These calculated values have been blurred a little, so none is exact

[approximate DFT (r2SCAN)] diamond-cubic C, interstitial Zn (Zn_i) diffusion, doubly positive: migration barrier for 3D percolation = 0.64 eV
[approximate DFT (r2SCAN)] monoclinic HfO2, interstitial Ca (Ca_i) diffusion, doubly positive: E_mig within the (-1 0 2) plane = 2.49 eV
[approximate hybrid DFT (HSE06)] zinc-blende GaP, interstitial Zr (Zr_i) diffusion, singly positive, unpaired electrons: 3 (remark: If the spin changes on the way, to 1 unpaired electrons, the barrier in r2SCAN could be as low as 1.49 eV; If the spin changes on the way, to 1 unpaired electrons, the barrier in HSE06 could be as low as 1.59 eV): migration barrier for 3D percolation = 2.47 eV
[approximate hybrid DFT (HSE06)] anatase TiO2, Ti-vacancy-assisted migration of Ti-site Ge, net charge -4 (remark: The r2SCAN search in 96 sites also met a path whose top is at only about 2.0 eV): E_mig within the (1 0 -1) plane = 2.23 eV
[approximate DFT (r2SCAN)] bulk 2H-WSe2, Se-vacancy-assisted migration of Se-site Cl, singly positive: E_mig within the (0 0 1) plane = 3.14 eV
[approximate DFT (r2SCAN)] orthorhombic Si2N2O, interstitial Cr (Cr_i) diffusion, singly positive, unpaired electrons: 5: barrier to migration in the [0 0 1] direction = 0.88 eV
[approximate DFT (r2SCAN)] zinc-blende ZnTe, interstitial Sb (Sb_i) diffusion, singly negative (remark: The final single points moved r2SCAN's barrier by +0.14 eV, so it depends on the k-points, or on which electronic state a run finds): migration barrier for 3D percolation = 0.82 eV
[approximate DFT (r2SCAN)] zinc-blende ZnS, interstitial W (W_i) diffusion, net charge 0 (remark: The program warned of excitonic_instability at the lowest form or on the highest hop, so an electronic state may not be the lowest; At the highest saddle the closed shell isn't the lowest electronic state; If the spin changes on the way, to 4 unpaired electrons, the barrier in r2SCAN could be as low as 0.61 eV; If the spin changes on the way, to 4 unpaired electrons, the barrier in HSE06 could be as low as 0.64 eV; If the spin changes on the way, to 2 unpaired electrons, the barrier in r2SCAN in the smaller cell could be as low as 0.98 eV): migration barrier for 3D percolation = 1.32 eV
[approximate DFT (r2SCAN)] BN (space group F-43m), Br migration by the interstitial mechanism, zinc-blende, charge +1: migration barrier for 3D percolation = 5.73 eV
[approximate hybrid DFT (HSE06)] fluorite-type CaF2, interstitial Ga (Ga_i) diffusion, triply positive (remark: r2SCAN's barrier changed by -0.60 eV from the smaller supercell to the larger, so it may not be converged in the cell's size): migration barrier for 3D percolation = 1.28 eV
[approximate hybrid DFT (HSE06)] rutile GeO2, interstitial Ti (Ti_i) diffusion, net charge +4 (remark: In r2SCAN a form with the displaced host atom further from the guest, or the host further rearranged, lies up to 0.3 eV below the lowest compact form): barrier to migration in the [0 0 1] direction = 0.92 eV
[approximate DFT (r2SCAN)] zinc-blende BAs, interstitial H (H_i) diffusion, singly positive: migration barrier for 3D percolation = 0.71 eV